Estimated by a model fitted to DFT

With ML-predicted r2SCAN+rVV10, we obtain for Mo(110)/VN(001) (remark: this method has passed no lab check, and failed one on pairs that react) an interfacial work of separation of 2.87 J/m^2.
With ML-predicted r2SCAN+rVV10, we obtain for a film of hexagonal Nb2GaC(0001) on cubic ErSb(100) an interfacial work of separation of 2.68 J/m^2.
Calculations on Zn(0001)/Sc-terminated ScB2(11−21) with ML-predicted r2SCAN+rVV10 (remark: this method has passed no lab check, and failed one on pairs that react) yield an interfacial work of separation of 1.88 J/m^2.
With ML-predicted r2SCAN+rVV10, we obtain for a film of L21 Co2FeAl(100) on cubic HoTl(100) an interfacial work of separation of 3.69 J/m^2.